Output of a DFT surrogate for real and hypothetical materials (not simulated directly).

| formula | space group | theory | K [GPa] |
|---|---|---|---|
| CuMg2InSe4 | #121 | ML-r2SCAN+rVV10 | 56 |
| V7Al | #65 | ML-r²SCAN | 149 |